Machine-learning estimates, not calculations

Within surrogate r²SCAN+rVV10, ZnSnP$_2$(110) covered by Hf$_5$Si$_3$(10$\bar{1}$0) (remark: this method failed a lab check: work of separation) is found to have a work of separation of 2.82 J/m².
Within surrogate r²SCAN+rVV10, YPt$_2$(110) covered by ZrS(001) is found to have a work of separation of 1.59 J/m².
Within surrogate r²SCAN+rVV10, AlSb(110) covered by CuSe$_2$(101) (remark: this method failed a lab check: work of separation) is found to have a work of separation of 0.94 J/m².
Cu(111) covered by Ni$_3$Se$_2$(01$\bar{1}$2) was studied in surrogate r²SCAN+rVV10, where its work of separation equals 1.35 J/m².